# Machine-learning estimates for materials that may not exist (not simulated directly)

| Crystal | Space group | Functional | Valence spin splitting coefficient α [eV Å] |
|---|---|---|---|
| ScZn2AsO6 | C2/c, #15 | ML-r²SCAN + SOC | 0.0000 |
| AgInHfTe3 | P21/m | ML-r²SCAN + SOC | 0.0000 |
| KNa2Cs3As2 | P3m1, #156 | ML-r²SCAN + SOC | 0.0919 |
| spinel MgY2Se4 | - | ML-r²SCAN + SOC | 0.0000 |
| AgNaTeBr6 | P312 | ML-r²SCAN + SOC | 0.2784 |
| Li2Te | Fm-3m, #225 | ML-r²SCAN + SOC | 0.0000 |
| Mg2CdCl6 | P-31m, #162 | ML-r²SCAN + SOC | 0.0000 |
| WPbAc2S7 | Pnna, #52 | ML-r²SCAN + SOC | 0.0000 |
| C10H8MnN14 | P-1, #2 | ML-r²SCAN + SOC | 0.0000 |
| Cs2O | Fm-3m | ML-r²SCAN + SOC | 0.0000 |
| C2H5AgN2S5 | P2_1/c, #14 | ML-r²SCAN + SOC | 0.0000 |
| Fr3B12H12Cl | R-3c, #167 | ML-r²SCAN + SOC | 0.0000 |
| Ge13H15BrF4O2 | P1, #1 | ML-r²SCAN + SOC | 0.1160 |
| N7H8O9PbS | P-1, #2 | ML-r²SCAN + SOC | 0.0000 |
| ThCs2I6 | P-31m, #162 | ML-r²SCAN + SOC | 0.0000 |
| Ta3NbAl4O16 | P1 | ML-r²SCAN + SOC | 0.0836 |
| Ta2Ba3S8 | P-3m1, #164 | ML-r²SCAN + SOC | 0.0000 |
| N18H10F4 | P-1 | ML-r²SCAN + SOC | 0.0000 |
| YLi7B2O8 | P-1, #2 | ML-r²SCAN + SOC | 0.0000 |
| Cs2NaAcCl6 | P-1 | ML-r²SCAN + SOC | 0.0000 |
| Na3Sr3Gd2Cl15 | P1 | ML-r²SCAN + SOC | 0.0687 |
| Pb5H5CdCl3N4 | P2_1/c, #14 | ML-r²SCAN + SOC | 0.0000 |
| SrPbI4 | C2/m | ML-r²SCAN + SOC | 0.0000 |
| Zr2VCo2IrGeBi2 | Imm2 | ML-r²SCAN + SOC | 0.1787 |
| AgLaCa2Br8 | I4/mmm, #139 | ML-r²SCAN + SOC | 0.0000 |
| BaYCsTe3 | Pnma | ML-r²SCAN + SOC | 0.0000 |
| Bi2Sc2S7 | Cm, #8 | ML-r²SCAN + SOC | 0.1250 |
| Ca4AsF5 | C2/m, #12 | ML-r²SCAN + SOC | 0.0000 |
| ZrNO4F | C2/m | ML-r²SCAN + SOC | 0.0000 |
| CuLiBaO2 | Cmme, #67 | ML-r²SCAN + SOC | 0.0000 |
| Tl2MnP2O8 | P-3, #147 | ML-r²SCAN + SOC | 0.0000 |
| La2GeS5 | P21/c | ML-r²SCAN + SOC | 0.0000 |